{"compound": "Sr₂NiSi₂O₇", "space_group": "C2", "method": "ML-r2SCAN+U", "vibrational free energy (298 K) [meV/atom]": 50}